Estimates, from a fitted model

compound | ML-estimated enthalpy of formation ΔH_f [eV/atom]
USi<sub>2</sub>O<sub>6</sub> | -3.31
BaUMoO<sub>6</sub> | -3.00
ErPo | -1.29
U0.8Ti2.2O6 | -3.40
U<sub>2</sub>SiLi<sub>4</sub>Se<sub>10</sub> | -1.20
LiU | 0.12
N<sub>5</sub>Na<sub>4</sub>Np | -0.49
ThNiGe2 | -0.74